Surrogate-model predictions

[surrogate HSE06] ferroelectric orthorhombic HfO2, N on the O sublattice adjacent to Re at a site normally held by Hf (remark: shallow levels aren't counted): +8/+6 level relative to the VBM = 0.49 eV